Surrogate-model predictions

compound	space group	system	functional	remark	result
monoclinic HfO2	-	single Ta atom replacing Hf in the first coordination shell of Te substituting for O	ML-predicted HSE06	shallow levels aren't counted	position of the -1/-3 level above the VBM 5.58 eV
wurtzite GaN	-	Mg atom occupying a Ga site paired with a Na_i interstitial	estimated HSE06	-	pair binding energy for a Fermi level at the valence band's top 0.48 eV
4H-SiC	P63mc	complex of Ti on the Si site and a Cl_i interstitial	ML-estimated HSE06	-	charge-neutral pair binding energy 1.71 eV
bixbyite Y2O3	-	nearest-neighbour pair of a single C interstitial and one Cl atom in an interstitial position	ML-estimated HSE06	-	binding energy in the neutral charge state 1.31 eV
rutile SnO2	P42/mnm	P atom occupying a Sn site next to Ti in place of one Sn atom	ML-HSE06	-	neutral complex dissociation energy 0.25 eV
β-Ga2O3	C2/m	nearest-neighbor pair of Re on the Ga site and Be substituting for Ga	ML-predicted HSE06	shallow levels aren't counted	(+1/0) level measured from the valence band maximum 2.94 eV
wurtzite AlN	P63mc	Ta on Al's site next to interstitial N	ML-predicted HSE06	-	binding energy with pair and constituents neutral 3.52 eV
θ-Al2O3	-	substitutional P on the Al site immediately neighbouring the Cu_i defect	estimated HSE06	-	neutral binding energy 2.17 eV
tetragonal ZrO2	-	Fe_Zr-V_Zr pair carrying total charge 0	estimated r2SCAN	-	hopping barrier for long-range diffusion 3.02 eV
bixbyite In2O3	-	Li_In substitutional defect and C on the In sublattice side by side	estimated HSE06	shallow levels aren't counted	ε(+1/0) referenced to the valence band edge 0.95 eV
α-quartz SiO2	-	P_O substitution paired with a lithium atom at an interstitial site	ML-HSE06	-	binding energy (positive if they attract) (P_O(0) + Li_i(+1) → P_O–Li_i(+1)) 0.24 eV
diamond cubic Si	Fd-3m	Li at an interstitial site adjacent to Mg occupying one Si site	surrogate HSE06	-	complex binding energy for total charge 0 0.81 eV
cubic BAs	F-43m	one Li atom in an interstitial position adjacent to substitutional Mo on the B site	surrogate HSE06	-	binding energy (positive if they attract) (Mo_B(+2) + Li_i(+1) → Mo_B–Li_i(+3)) -0.57 eV
rhombohedral LiTaO3	-	Fe_int carrying total charge +1	ML-r2SCAN	-	kinetic barrier to long-range diffusion 1.52 eV
C	Fd-3m	Co migration by the vacancy mechanism, diamond-cubic, on C's site, paired with a vacancy of C, charge +2	ML-HSE06	-	kinetic barrier to long-range diffusion 7.71 eV
2H-MoS2	P63/mmc	Al_Mo-Mg_Mo complex	ML-predicted HSE06	shallow levels aren't counted	transition level above valence band (-2/-3) 1.11 eV
InP	F-43m	tungsten migration by the interstitial mechanism, zinc-blende, charge +1	ML-estimated r2SCAN	-	migration barrier 1.07 eV
zinc-blende GaSb	F-43m	Ga_Sb substitutional defect and Br substituting for Sb side by side	surrogate HSE06	-	energy released by the reaction Br_Sb(+2) + Ga_Sb(-2) → Br_Sb–Ga_Sb(0) 0.9 eV
tungstenite (WS2)	P63/mmc	complex of P at a S site and a P_W substitution	estimated HSE06	shallow levels aren't counted	thermodynamic -1/-2 level above the valence band 0.93 eV
GaP	-	substitutional As on the P sublattice diffusing with a P vacancy carrying total charge +1, zinc-blende	ML-predicted r2SCAN	-	diffusion barrier 2.77 eV
bixbyite Sc2O3	-	nearest-neighbour pair of an empty O lattice site and an extra Fe atom between lattice sites	ML-predicted HSE06	-	binding energy (positive if they attract) (Fermi level at the conduction band's bottom) 1.13 eV
rock-salt MgO	-	Re_Mg substitutional defect with B occupying one Mg site as its nearest neighbour	surrogate HSE06	-	binding energy (positive if they attract) (B_Mg(0) + Re_Mg(0) → B_Mg–Re_Mg(0)) 1.78 eV
hexagonal La2O3	P-3m1	iron atom at an interstitial site beside substitutional selenium on the oxygen sublattice	estimated HSE06	-	energy lowering upon pairing, Se_O(+2) + Fe_i(+3) → Se_O–Fe_i(+5) -0.37 eV
HfZrO4	Pc	Ag on Zr's site next to La on Hf's site, an ordered alloy	ML-predicted HSE06	-	complex binding energy with E_F at the host's own trapped hole's level 0.73 eV